bixbyite-type Pr2O3(110) grown on cubic PdCu3(110) was studied in ML-r2SCAN+rVV10 (remark: this method failed a lab check), where its work of separation W_sep equals 1.8 J/m^2.
Within ML-r2SCAN+rVV10, rhombohedral NaInS2(10-11) grown on monoclinic Sc2Si2O7(110) (remark: this method failed a lab check) is found to have a work of separation W_sep of 0.5 J/m^2.
M'-type GdTaO4(11-1) grown on trigonal MgI2(0001) was studied in ML-r2SCAN+rVV10 (remark: this method failed a lab check), where its work of separation W_sep equals 0.3 J/m^2.
Within ML-r2SCAN+rVV10, Cmc21 ZrGeTe4(010) on Cmcm CaTi2O4(001) (remark: this method failed a lab check) is found to have a work of separation W_sep of 1.0 J/m^2.
orthorhombic PtF4(100) grown on rhombohedral LiTaO3(11-20) was studied in ML-r2SCAN+rVV10 (remark: this method failed a lab check), where its work of separation W_sep equals 1.6 J/m^2.
Within ML-r2SCAN+rVV10, cubic YPt3(100) grown on monoclinic Bi2Se3O10(110) (remark: this method failed a lab check) is found to have a work of separation W_sep of 1.5 J/m^2.
hexagonal MoP(10-11) grown on CaFe2O4-type SrY2O4(100) was studied in ML-r2SCAN+rVV10 (remark: this method failed a lab check), where its work of separation W_sep equals 1.1 J/m^2.
Within ML-r2SCAN+rVV10, P42/nmc ZrO2(101) on Immm LiC(112), fit 2 (remark: this method failed a lab check) is found to have a work of separation W_sep of 1.3 J/m^2.